Crystal	Space group	Method	Result
SrAu2BiGa	P21/m, #11	ML-r2SCAN+rVV10	sunlight absorbed by an opaque piece 40.0 %
FrUSbO6	Imma, #74	ML-DFT-r2SCAN	distance to the next valence band 0.108 eV
Ga9BiSb2Te18	P321	ML-r2SCAN+rVV10	volume 33.1 Å³/atom
Cr2MnNi9	P4/mmm, #123	ML-DFT-r2SCAN	elastic constant (C66) 149.2 GPa
Ti3VGe2B2	P4/mmm, #123	ML-DFT-r2SCAN	unscreened plasma energy of free electrons 3.17 eV
Cs2Rb4Ca2I2Br13	Pc, #7	ML-r2SCAN+rVV10 shifted to the HSE06 gap	refractive index at long wavelengths 1.90
I-42d MgGeP2(001) on Fddd RuAl2(111), fit 2	-	ML-r2SCAN+rVV10 with HSE06 band edges	conduction offset (film less substrate) 0.39 eV
K3InV2O8	P21/m, #11	ML-r2SCAN with spin–orbit coupling	conduction spin splitting coefficient α 0.0000 eV Å